Estimates from a network trained on simulations for materials that may not exist (not simulated directly)

compound	space group	case	method	remark	result
monoclinic Mg2Be2Te3Se	#5	Na at the Be position (NaBe), under the most favorable growth conditions for the defect	ML-r2SCAN+rVV10 with HSE06 band edges	further charges may be stable	formation energy for EF in the middle of the band gap 0.6 eV
rhombohedral ZnSnO3	#161	Al at the Zn position (AlZn), under the most favorable growth conditions for the defect	ML-r2SCAN with HSE06 band edges	further charges may be stable	formation energy for EF in the middle of the band gap -1.1 eV
BePtSe3	C2/m	Be vacancy, in the growth that favours it most	ML-r2SCAN+rVV10 with HSE06 band edges	further charges may be stable	formation energy for EF in the middle of the band gap 1.1 eV
tetragonal BaS3	#113	As at the S position (AsS), under the most favorable growth conditions for the defect	ML-r2SCAN+rVV10 with HSE06 band edges	further charges may be stable	formation energy for EF in the middle of the band gap 1.1 eV
monoclinic La4N2Se3	#15	Mg at the La position (MgLa), under the most favorable growth conditions for the defect	ML-r2SCAN+rVV10 with HSE06 band edges	further charges may be stable	formation energy for EF in the middle of the band gap 1.7 eV
hexagonal Ca3S4	#176	Ca vacancy defect (VCa), under the most favorable growth conditions for the defect	ML-r2SCAN with HSE06 band edges	further charges may be stable	formation energy for EF in the middle of the band gap 1.0 eV
trigonal ZrSn2S6	#162	Sr at the Zr position (SrZr), under the most favorable growth conditions for the defect	ML-r2SCAN+rVV10 with HSE06 band edges	further charges may be stable	formation energy for EF in the middle of the band gap 2.5 eV
cubic Si3N4	#227	Te at the Si position (TeSi), under the most favorable growth conditions for the defect	ML-r2SCAN with HSE06 band edges	further charges may be stable	formation energy for EF in the middle of the band gap 7.1 eV
triclinic GaSe2	#1	As at the Se position (AsSe), under the most favorable growth conditions for the defect	ML-r2SCAN+rVV10 with HSE06 band edges	further charges may be stable	formation energy for EF in the middle of the band gap 0.7 eV
Zn2SeS	P-4m2	Ge on Zn's site, in the growth that favours it most	ML-r2SCAN with HSE06 band edges	further charges may be stable	formation energy for EF in the middle of the band gap 1.3 eV
trigonal Sr3Mg2ZnO6	#152	Mg vacancy defect (VMg), under the most favorable growth conditions for the defect	ML-r2SCAN with HSE06 band edges	further charges may be stable	formation energy for EF in the middle of the band gap 1.3 eV
rhombohedral Y3IrO6	#148	Pm at the Ir position (PmIr)	an ML model of the study of a defect (r2SCAN, against HSE06's band edges, with one trapped carrier's self-interaction removed)	further charges may be stable	mid-gap defect formation energy in the most favourable chemical-potential limit 0.0 eV
orthorhombic FeSe2	#58	Br at the Se position (BrSe), under the most favorable growth conditions for the defect	ML-r2SCAN with HSE06 band edges	further charges may be stable	formation energy for EF in the middle of the band gap 2.3 eV
orthorhombic Zn3CdSe4	#31	native Zn interstitial (Zn_i)	an ML model of the study of a defect (r2SCAN, against HSE06's band edges)	further charges may be stable	mid-gap defect formation energy in the most favourable chemical-potential limit 1.5 eV
ZrS3	P21/m	F on S's site, in the growth that favours it most	ML-r2SCAN+rVV10 with HSE06 band edges	further charges may be stable	formation energy for EF in the middle of the band gap 1.0 eV
cubic CaIn2O4	#227	N interstitial defect (N_i)	an ML model of the study of a defect (r2SCAN, against HSE06's band edges)	further charges may be stable	mid-gap defect formation energy in the most favourable chemical-potential limit 4.8 eV
tetragonal BeSnAs2	#122	Al at the Be position (AlBe), under the most favorable growth conditions for the defect	ML-r2SCAN with HSE06 band edges	further charges may be stable	formation energy for EF in the middle of the band gap 0.4 eV
triclinic In4Sn3O12	#2	Cd interstitial defect (Cd_i)	an ML model of the study of a defect (r2SCAN, against HSE06's band edges)	further charges may be stable	mid-gap defect formation energy in the most favourable chemical-potential limit 0.1 eV
trigonal MgCdSeS	#156	Al at the Mg position (AlMg)	an ML model of the study of a defect (r2SCAN, against HSE06's band edges, with one trapped carrier's self-interaction removed)	further charges may be stable	mid-gap defect formation energy in the most favourable chemical-potential limit -0.6 eV
BN	P63mc	interstitial H, in the growth that favours it most	ML-r2SCAN with HSE06 band edges	further charges may be stable	formation energy for EF in the middle of the band gap 5.3 eV
Nd2Tl2Si3NiO13	P63	Nd vacancy, in the growth that favours it most	ML-r2SCAN with HSE06 band edges	further charges may be stable	formation energy for EF in the middle of the band gap 4.7 eV
Ti3O3N2	Cmc21	Gd on Ti's site	an ML model of the study of a defect (r2SCAN, against HSE06's band edges)	further charges may be stable	mid-gap defect formation energy in the most favourable chemical-potential limit 2.7 eV
orthorhombic SrMg2O3	#71	H interstitial defect (H_i)	an ML model of the study of a defect (r2SCAN, against HSE06's band edges)	further charges may be stable	mid-gap defect formation energy in the most favourable chemical-potential limit 1.3 eV
KNb3O8	Cmcm	C on O's site, in the growth that favours it most	ML-r2SCAN with HSE06 band edges	further charges may be stable	formation energy for EF in the middle of the band gap 2.6 eV
orthorhombic SiZr7O16	#71	Si vacancy defect (VSi), under the most favorable growth conditions for the defect	ML-r2SCAN with HSE06 band edges	further charges may be stable	formation energy for EF in the middle of the band gap 2.4 eV
cubic Ba2AgSb	#225	Te at the Sb position (TeSb), under the most favorable growth conditions for the defect	ML-r2SCAN+rVV10 with HSE06 band edges	further charges may be stable	formation energy for EF in the middle of the band gap 0.8 eV
orthorhombic Cs2NaInAs2	#64	Cs on the Na site (CsNa), under the most favorable growth conditions for the defect	ML-r2SCAN+rVV10 with HSE06 band edges	further charges may be stable	formation energy for EF in the middle of the band gap 1.0 eV
Ba2Ca3O5	I4/mmm	interstitial O, in the growth that favours it most	ML-r2SCAN with HSE06 band edges	further charges may be stable	formation energy for EF in the middle of the band gap 0.6 eV
tetragonal BeZnSi2As4	#82	Be vacancy defect (VBe), under the most favorable growth conditions for the defect	ML-r2SCAN with HSE06 band edges	further charges may be stable	formation energy for EF in the middle of the band gap 1.0 eV
orthorhombic SrTmInO4	#26	Sr vacancy defect (VSr), under the most favorable growth conditions for the defect	ML-r2SCAN with HSE06 band edges	further charges may be stable	formation energy for EF in the middle of the band gap 1.4 eV
BaYCdCuSe4	Cm	Cu on Y's site, in the growth that favours it most	ML-r2SCAN+rVV10 with HSE06 band edges	further charges may be stable	formation energy for EF in the middle of the band gap 0.6 eV
tetragonal Ca4SbAsO	#107	As on the O site (AsO), under the most favorable growth conditions for the defect	ML-r2SCAN+rVV10 with HSE06 band edges	further charges may be stable	formation energy for EF in the middle of the band gap 3.1 eV